Surrogate-model predictions

compound	case	functional	remark	position of the +1/0 level above the VBM [eV]
monoclinic HfO2	single N atom replacing O as a nearest neighbour of the Ni interstitial	ML-estimated HSE06	shallow levels aren't counted	2.86